Machine-learning estimates, not calculations

1. BaHI(001) (P4/nmm) covered by GeTe(100) (Fm-3m): surrogate r2SCAN+rVV10 work of separation (WoS) 0.2 J m⁻²
2. Sm₂O₂S(0001) (P-3m1) covered by CoSi₂(111) (Fm-3m): surrogate r2SCAN+rVV10 (remark: this method failed a lab check: work of separation) work of separation (WoS) 2.06 J m⁻²